Estimated by a model fitted to DFT

cubic scandium oxide (No. 206), W<sub>Sc</sub>–P<sub>Sc</sub> pair | estimated HSE | E<sub>b</sub> (P<sub>Sc</sub><sup>2-</sup> + W<sub>Sc</sub><sup>0</sup> → (P<sub>Sc</sub>–W<sub>Sc</sub>)<sup>2-</sup>, positive means attraction): 1.35 eV
bixbyite In2O3 (Ia-3), Nb on In's site next to interstitial Cr | surrogate HSE | E<sub>b</sub> (neutral defects, positive means attraction): 0.35 eV
hexagonal lanthanum oxide (No. 164), C<sub>O</sub>–C<sub>O</sub> pair | ML-estimated HSE | E<sub>b</sub> (neutral defects, positive means attraction): 3.75 eV
rutile (titanium dioxide), Y<sub>Ti</sub>–Be<sub>Ti</sub> pair | ML-predicted HSE | E<sub>b</sub> (Be<sub>Ti</sub><sup>0</sup> + Y<sub>Ti</sub><sup>-</sup> → (Be<sub>Ti</sub>–Y<sub>Ti</sub>)<sup>-</sup>, positive means attraction): 0.8 eV